Calculated results with some random noise added

{"compound": "beta-gallium oxide", "space_group": "C2/m, No. 12", "system": "Zn-Ca pair (Zn_Ga–Ca_Ga)", "method": "approximate HSE06 hybrid DFT", "pairing energy (Ca_Ga⁻¹ + Zn_Ga⁻¹ → (Ca_Ga-Zn_Ga)⁻², isolated defects minus complex) [eV]": -0.44}